Rough figures, taken from calculations and perturbed at random.

[approximate HSE06 + spin-orbit coupling] The electron barrier from the first layer into the second for the In0.3125Ga0.6875As0.25P0.75/AlGaAs (Al content 56.25%) heterojunction, pseudomorphic on GaAs(001) is about 0.32 eV.
Approximate DFT (r2SCAN) predicts the migration barrier (along [0 1 0]) for Cl diffusing interstitially in θ-Al2O3 (C2/m, singly positive) to be 0.37 eV.
The migration barrier (in all three dimensions) obtained with approximate DFT (r2SCAN) for La migration by the interstitial mechanism in ZnS (F-43m, zinc-blende, charge +3) is 1.01 eV.
Approximate hybrid DFT (HSE06) predicts the transition level below conduction band (-1/-2) for the (B_C–Mg_Si) defect complex in 4H-CSi (remark: B_C–Mg_Si can rearrange into a lower defect) to be 1.33 eV.
Approximate r2SCAN+rVV10 with HSE06 band edges puts the hole barrier from the lower sheet into the upper for a MgI2/WSe2 van der Waals heterostructure (remark: this method failed a lab check: barrier for holes) at 2.05 eV.
For the AlAs/GaAs(001) heterojunction, we find the approximate hybrid DFT (HSE06) valence band offset (AlAs less GaAs) to be about -0.7 eV.
Density functional theory with approximate DFT (r2SCAN) puts the vacancy formation energy for vacancy-mediated vanadium diffusion on the Nb sublattice in Nb at 2.85 eV.
For the segregation energy from the bulk of substitutional P on Si site 1 (1 Co and 3 Si neighbors) in layer 1 of the a-Co0.50Si0.50/Si interface (sample 2), approximate HSE06 (Ansatz, unrelaxed, k points: 2, spin: True) yields about -0.60 eV.
The approximate DFT (r2SCAN) value of the migration barrier (in all three dimensions) for V_Ti-mediated Au_Ti diffusion in rock-salt CTi (Fm-3m) (remark: The search reached its limit of time before it had tried every likely hop, so a lower path is likelier than usual; The C atoms round a vacancy of Ti can bond to each other in many ways, of which a search meets only some) is 6.15 eV.
Applied to the Si-on-Si0.75Ge0.25(001) heterojunction with Be incorporated on an interfacial Ge or Si lattice site (1.66×10¹⁴ atoms/cm²) (remark: the alloy is an ordered stand-in), approximate hybrid DFT (HSE06) gives the segregation energy (from the interior of Si0.75Ge0.25) as -0.04 eV.
Next is Ge_Ga or Ge_In at the In0.5Ga0.5As/InP(001) interface (1.43×10¹⁴ atoms/cm²), where approximate DFT (r2SCAN) puts the segregation energy (from the interior of InP) at -0.20 eV.
Within the approximate hybrid DFT (HSE06) approximation, the migration barrier (along [0 0 1]) for Pt migration by the interstitial mechanism in SiO2 (P3221, α-quartz, charge 0) takes the value 0.31 eV.
Method: approximate hybrid DFT (HSE06); property: metastable transition level above valence band (+5/+4); structure: the (S_O–N_i) defect complex in m-HfO2 (remark: S_O–N_i(+5) can rearrange into a lower defect; S_O–N_i(+5) may not be converged; S_O–N_i can rearrange into a lower defect; a level of S_O–N_i may be missing); value: 1.1 eV.
In approximate DFT (r2SCAN), the unrelaxed work of separation associated with crystalline Ru deposited on a-HfO2 (remark: a learned potential made the glass) is 1.06 J/m².
Our approximate hybrid DFT (HSE06) estimate of the binding energy (positive if they attract) (between neutral defects) for the (F_O–Ga_Al) defect complex in θ-Al2O3 is 1.21 eV.
According to approximate r2SCAN (VASP, relaxed), the segregation energy from the bulk for C_Ge in the film at the a-Ni0.50Ge0.50/Ge interface (sample 3, site 1, neighbors: 3 Ni, 2 Ge) equals 0.0 eV.
Going by approximate DFT (r2SCAN), the migration barrier (in all three dimensions) for V_N-mediated P_N diffusion in zinc-blende BN (F-43m, singly positive) should be about 7.25 eV.
